Rough figures, taken from calculations and perturbed at random

When the Zr_Hf substitutional defect next to Ba substituting for Hf in monoclinic HfO2 is calculated with approximate HSE06 (remark: the host may rearrange around Ba_Hf–Zr_Hf(0)), the location of ε(0/-2) above the valence band edge is 1.14 eV.